Zr10GeSb6 (P-31m); ML-r²SCAN (remark: probably metallic, and in good metals electrons carry most of the heat); lower limit of lattice thermal conductivity 0.767 W/(m·K)
Pd5CuS8 (F-43m, No. 216); ML-r²SCAN (remark: probably metallic, and in good metals electrons carry most of the heat); lower limit of lattice thermal conductivity 0.777 W/(m·K)
Ir3VTm2 (P63/mmc, No. 194); ML-r²SCAN (remark: probably metallic, and in good metals electrons carry most of the heat); lower limit of lattice thermal conductivity 0.720 W/(m·K)
Cu5Ag4Ge12As8Pt6 (R-3m); ML-r²SCAN (remark: probably metallic, and in good metals electrons carry most of the heat); lower limit of lattice thermal conductivity 0.678 W/(m·K)
InAg3Cl7 (Cm, No. 8); ML-r2SCAN+rVV10 (remark: probably metallic, and in good metals electrons carry most of the heat); lower limit of lattice thermal conductivity 0.380 W/(m·K)
GaTi7Zr24C29 (C2/m, No. 12); ML-r²SCAN (remark: probably metallic, and in good metals electrons carry most of the heat); lower limit of lattice thermal conductivity 1.90 W/(m·K)
Sr3ZnIn (P4mm); ML-r²SCAN (remark: probably metallic, and in good metals electrons carry most of the heat); lower limit of lattice thermal conductivity 0.365 W/(m·K)
Y6GaTe3Se2 (C2/m); ML-r2SCAN+rVV10 (remark: probably metallic, and in good metals electrons carry most of the heat); lower limit of lattice thermal conductivity 0.615 W/(m·K)